These calculated values have been blurred a little, so none is exact

Compound  Space group  Case  Functional  Remark  Result
m-HfO$_2$  -  pair made of Li in an interstitial position and a La substitutional on Hf  approximate HSE  some electrons of La_Hf–Li_i(-2) may be the host's own; some electrons of Li_i(-1) may be the host's own  association energy for n-type limit, E$_F$ = E$_c$ (energy cost of separating the pair) -0.15 eV
wurtzite GaN  P6$_3$mc  pair made of a Mg substitutional on Ga and a B substitutional on Ga  approximate HSE  -  association energy for neutral pair from neutral constituents (energy cost of separating the pair) 0.4 eV
theta-Al$_2$O$_3$  -  pair made of H in an interstitial position and a F substitutional on O  approximate HSE  -  association energy for $\mathrm{F_{O}}^{-}$ + $\mathrm{H_{i}}^{-}$ -> ($\mathrm{F_{O}}$-$\mathrm{H_{i}}$)$^{2-}$ (energy cost of separating the pair) -0.07 eV
tetragonal SrTiO3  I4/mcm  Al on Ti's site next to a vacancy of O  approximate HSE  sensitive to the host's soft mode; the perfect host can distort, which the reference lacks  association energy for $\mathrm{Al_{Ti}}^{0}$ + $\mathrm{V_{O}}^{2+}$ -> ($\mathrm{Al_{Ti}}$-$\mathrm{V_{O}}$)$^{2+}$ (energy cost of separating the pair) 0.47 eV
HfSiO4  I41/amd  F on O's site next to Si on Hf's site  approximate HSE  F_O–Si_Hf(-5) can rearrange into a lower defect; some electrons of F_O–Si_Hf(-5) may be the host's own; F_O–Si_Hf(-5) may not be converged; the host may rearrange around F_O(-1)  association energy for $\mathrm{F_{O}}^{-}$ + $\mathrm{Si_{Hf}}^{2-}$ + 2 e⁻ -> ($\mathrm{F_{O}}$-$\mathrm{Si_{Hf}}$)$^{5-}$ (energy cost of separating the pair) -0.34 eV
cubic BN  -  pair made of H in an interstitial position and a N monovacancy  approximate HSE  v_N–H_i can rearrange into a lower defect; v_N can rearrange into a lower defect  association energy for $\mathrm{V_{N}}^{+}$ + $\mathrm{H_{i}}^{0}$ -> ($\mathrm{V_{N}}$-$\mathrm{H_{i}}$)$^{+}$ (energy cost of separating the pair) 3.57 eV
2H-AlN  -  pair made of a Hf substitutional on Al and a C substitutional on N  approximate HSE  -  association energy for $\mathrm{C_{N}}^{0}$ + $\mathrm{Hf_{Al}}^{+}$ -> ($\mathrm{C_{N}}$-$\mathrm{Hf_{Al}}$)$^{+}$ (energy cost of separating the pair) 0.1 eV
C  Fd$\bar{3}$m  pair made of substitutional N and substitutional Al  approximate HSE  -  association energy for p-type limit, E$_F$ = E$_v$ (energy cost of separating the pair) 2.23 eV
monoclinic ZrO2  P21/c  Nb on Zr's site next to a vacancy of Zr  approximate HSE  the host may rearrange around Nb_Zr–v_Zr(+1); the host may rearrange around v_Zr(0); v_Zr can rearrange into a lower defect  association energy for $\mathrm{Nb_{Zr}}^{+}$ + $\mathrm{V_{Zr}}^{0}$ -> ($\mathrm{Nb_{Zr}}$-$\mathrm{V_{Zr}}$)$^{+}$ (energy cost of separating the pair) 0.01 eV
rutile GeO$_2$  P4$_2$/mnm  pair made of H in an interstitial position and a N substitutional on O  approximate HSE  -  association energy for $\mathrm{N_{O}}^{0}$ + $\mathrm{H_{i}}^{+}$ -> ($\mathrm{N_{O}}$-$\mathrm{H_{i}}$)$^{+}$ (energy cost of separating the pair) 0.21 eV
CaF$_2$  Fm$\bar{3}$m  pair made of a native F interstitial and an Y substitutional on Ca  approximate HSE  the host may rearrange around Y_Ca–F_i(-1)  association energy for $\mathrm{Y_{Ca}}^{0}$ + $\mathrm{F_{i}}^{-}$ -> ($\mathrm{Y_{Ca}}$-$\mathrm{F_{i}}$)$^{-}$ (energy cost of separating the pair) 0.58 eV
zinc-blende GaAs  F-43m  Te on As's site next to Te on As's site  approximate HSE  -  association energy for $\mathrm{Te_{As}}^{+}$ + $\mathrm{Te_{As}}^{+}$ -> ($\mathrm{Te_{As}}$-$\mathrm{Te_{As}}$)$^{2+}$ (energy cost of separating the pair) -0.34 eV
wurtzite ZnO  P6$_3$mc  pair made of a Ga substitutional on Zn and a F substitutional on O  approximate HSE  -  association energy for neutral pair from neutral constituents (energy cost of separating the pair) -1.02 eV
Si-I  -  pair made of substitutional N and substitutional Ga  approximate HSE  -  association energy for n-type limit, E$_F$ = E$_c$ (energy cost of separating the pair) 0.43 eV
rhombohedral LaAlO$_3$  -  pair made of a La monovacancy and a Si substitutional on Al  approximate HSE  the host may rearrange around Si_Al–v_La(0)  association energy for $\mathrm{Si_{Al}}^{+}$ + $\mathrm{V_{La}}^{-}$ -> ($\mathrm{Si_{Al}}$-$\mathrm{V_{La}}$)$^{0}$ (energy cost of separating the pair) 0.33 eV
α-quartz SiO$_2$  P3$_2$21  pair made of a Zr substitutional on Si and a C substitutional on O  approximate HSE  the host may rearrange around C_O–Zr_Si(+1)  association energy for $\mathrm{C_{O}}^{+}$ + $\mathrm{Zr_{Si}}^{0}$ -> ($\mathrm{C_{O}}$-$\mathrm{Zr_{Si}}$)$^{+}$ (energy cost of separating the pair) 1.29 eV
zinc-blende InP  F-43m  Si on In's site next to Zn on In's site  approximate HSE  -  association energy for neutral pair from neutral constituents (energy cost of separating the pair) 1.48 eV
monoclinic Ga$_2$O$_3$  -  pair made of a Zn substitutional on Ga and a Ti substitutional on Ga  approximate HSE  -  association energy for $\mathrm{Ti_{Ga}}^{+}$ + $\mathrm{Zn_{Ga}}^{0}$ -> ($\mathrm{Ti_{Ga}}$-$\mathrm{Zn_{Ga}}$)$^{+}$ (energy cost of separating the pair) 0.36 eV
2H-MoS$_2$  P6$_3$/mmc  pair made of a Mo monovacancy and a Ti substitutional on Mo  approximate HSE  -  association energy for $\mathrm{Ti_{Mo}}^{0}$ + $\mathrm{V_{Mo}}^{0}$ -> ($\mathrm{Ti_{Mo}}$-$\mathrm{V_{Mo}}$)$^{0}$ (energy cost of separating the pair) 1.13 eV
bixbyite In2O3  Ia-3  Si on In's site next to Si on In's site  approximate HSE  -  association energy for neutral pair from neutral constituents (energy cost of separating the pair) 0.68 eV
HfZrO$_4$  Pc  pair made of a Ti substitutional on Hf and a La substitutional on Zr, long-range-ordered alloy  approximate HSE  -  association energy for $\mathrm{La_{Zr}}^{-}$ + $\mathrm{Ti_{Hf}}^{2-}$ -> ($\mathrm{La_{Zr}}$-$\mathrm{Ti_{Hf}}$)$^{3-}$ (energy cost of separating the pair) -0.11 eV
3C-SiC  F-43m  Al on Si's site next to C on Si's site  approximate HSE  Al_Si(0) may not be converged  association energy for neutral pair from neutral constituents (energy cost of separating the pair) 0.45 eV
beta-Si$_3$N$_4$  -  pair made of O in an interstitial position and a P substitutional on Si  approximate HSE  the host may rearrange around P_Si–O_i(-3); some electrons of P_Si(-3) may be the host's own; the host may rearrange around O_i(-2)  association energy for n-type limit, E$_F$ = E$_c$ (energy cost of separating the pair) -1.45 eV
2H-WSe$_2$  -  pair made of a W monovacancy and a Ta substitutional on W  approximate HSE  -  association energy for neutral pair from neutral constituents (energy cost of separating the pair) 0.67 eV